Estimates from a network trained on simulations for possibly hypothetical materials.

We ran ML-r²SCAN+rVV10 with HSE06 band edges on NbPd₃(112) (I4/mmm) on top of In₄Sn₃O₁₂(001) (P1̄) (remark: this method failed a lab check) and found that its electron barrier is -0.36 eV.